# Surrogate-model predictions for known or invented materials (not calculations)

| Formula | Space group | Case | Theory | Remark | E(0/+1) - E_VBM [eV] |
|---|---|---|---|---|---|
| TiBaNa₂O₄ | I-43m, No. 217 | substitutional Ta impurity at the Ti site | ML-HSE06 | further charges may be stable | 4.8 |
| InF3 | R-3c | Mg on In's site | ML-r²SCAN with HSE06 band edges | further charges may be stable | 1.3 |
| SnZnAs₂ | I-42d, No. 122 | Sn-on-Zn antisite defect | ML-r²SCAN with HSE06 band edges | further charges may be stable | 0.8 |
| RbSb2 | C2/m | Te on Sb's site | ML-r²SCAN+rVV10 with HSE06 band edges | further charges may be stable | 0.3 |
| C15H18N4O2 | P-1 | interstitial O | ML-r²SCAN with HSE06 band edges | further charges may be stable | 0.5 |
| LaSeF | P6₃/mmc, No. 194 | substitutional Cl impurity at the Se site | ML-HSE06 | further charges may be stable | 2.6 |
| Hf₂LuO₅I | P2₁/c, No. 14 | substitutional Ca impurity at the Hf site | ML-HSE06 | further charges may be stable | 0.3 |
| orthorhombic InAgSe₂ | - | Se-on-In antisite defect | ML-r²SCAN with HSE06 band edges | further charges may be stable | 0.4 |